According to ML-DFT-HSE06, lanthanum replacing hafnium in barium hexafluorohafnate (BaHfF6) (Cmme) (remark: further charges may be stable) has a transition level above valence band (0/-1) of 1.60 eV.
At the ML-r2SCAN+rVV10 level, the neutral silicon vacancy in PtSiSb (P2_1/c) (Si-rich chemical potentials) shows a defect formation energy of 2.61 eV.
At the ML-r2SCAN+rVV10 level, melt-quenched amorphous Ga5Se69S26 (remark: a learned potential made the glass) shows a formation energy of 0.03 eV/atom.
According to ML-DFT-HSE06, H vacancy in CsInH4 (Pnma) (remark: further charges may be stable) has a transition level above valence band (+1/0) of 3.56 eV.
At the ML-r2SCAN with HSE06 band edges level, ScIr on a 6H-SiC(0001) substrate (remark: this method failed a lab check) shows an electron barrier of 1.13 eV.
At the ML-r2SCAN+rVV10 level, bilayer LaGeI (remark: this method failed a lab check) shows a work of separation of 0.230 J/m².
At the ML-DFT-r2SCAN level, MoN on AlGaSb2(110) shows an interface energy of -2.61 J/m².
According to ML-DFT-r2SCAN, the (11-20) face of ZnCdLa (P-62m) has a surface energy of 0.99 J/m².
According to ML-DFT-r2SCAN, CaNi2BeO4 (P21) has an electronic permittivity by r2SCAN of 4.79.
At the ML-DFT-r2SCAN level, a neutral Rh vacancy in YRh4Si2 (Pnma) (Rh-rich) shows a defect formation energy of 1.62 eV.
At the ML-DFT-HSE06 level, nickel replacing arsenic in ZnSiAsP (I2_12_12_1) (remark: further charges may be stable) shows a transition level above valence band (0/-1) of 0.61 eV.
According to ML-r2SCAN with hybrid band edges, a-Ca0.6Mg0.4O on a 4H-SiC substrate (remark: a learned potential made the glass; this method failed a lab check) has an electron barrier of -0.41 eV.
At the ML-r2SCAN with HSE06 band edges level, TiGe2 on a β-Ga2O3(-201) substrate (remark: this method failed a lab check) shows an electron barrier of -0.09 eV.
At the ML-DFT-r2SCAN level, the (110) face of CaLiCs3Se2I2 (I-4m2) shows a surface energy of 0.20 J/m².
At the ML-r2SCAN with hybrid band edges level, a-C2Hf2O7 on a 3C-SiC substrate (remark: a learned potential made the glass; this method failed a lab check) shows an electron barrier of 2.56 eV.
According to ML-r2SCAN+rVV10, monolayer ZrSe2 supported on Ni(111) has a unrelaxed work of separation of 1.33 J/m².
At the ML-DFT-r2SCAN level, Co5Ti4Zr (P4/mmm) shows an energy of formation of -0.37 eV per atom.
According to ML-r2SCAN+rVV10, melt-quenched amorphous Si0.64Ca0.18Ta0.18O1.389N0.347 (remark: a learned potential made the glass) has a formation energy of -2.65 eV/atom.
At the ML-r2SCAN+rVV10 level, BeMg3S4 (R3m) shows a mean electron mass of 0.36 electron masses.
At the ML-HSE06 + SOC level, In0.875Al0.125As/In0.4375Al0.5625As on InAs(001) (remark: this method failed a lab check) shows an electron barrier from the first layer into the second of 0.54 eV.
According to ML-DFT-r2SCAN, HfMg5Mn3CuPt2 (P-3m1) has an energy of formation of -0.37 eV per atom.
According to ML-DFT-r2SCAN, ZrMg6Sc (P4/mmm) has an estimated band gap of 0.00 eV.
According to ML-DFT-r2SCAN, Y3AsSe2 (P-3m1) has a shear modulus of 46.9 GPa.
According to ML-HSE06 + SOC, AlAs/Zn0.125Mg0.875Te on GaAs(001) (remark: this method failed a lab check) has an electron barrier from the first layer into the second of 0.14 eV.